Estimates from a network trained on simulations for known or invented materials (not calculations)

formula; symmetry; case; functional; remark; result
Pd3Hg2Te2; R-3m; -; ML-r2SCAN; -; predicted band gap 0.00 eV
Sc₇HfAg₄Th₄; C2/m; -; ML-r2SCAN; -; predicted band gap 0.00 eV
ZnAlAsTe; R3m; -; ML-r2SCAN+rVV10; -; mean lattice thermal conductivity with one isotope of each element at 300 K by the Boltzmann equation in r2SCAN 23.7 W/(m K)
Pd3Al13; Amm2; (111) surface; ML-r2SCAN; -; adsorption energy of H by r2SCAN -0.24 eV
Ba₃Sr₂La₃PtN; R3; -; ML-r2SCAN; -; plasma frequency 1.45 eV
Ag2MnV3S8; P213; -; ML-r2SCAN+rVV10; -; energy of formation -0.86 eV/atom
BiIn₂TaO₈; I4̄; -; ML-r2SCAN; -; mean lattice thermal conductivity with one isotope of each element at 300 K by the Boltzmann equation in r2SCAN 2.88 W/(m K)
Zn₀.₇₂W₀.₁₉Si₀.₀₉Ox glass; -; -; ML-r2SCAN+rVV10; a learned potential made the glass; density 5.68 g/cm³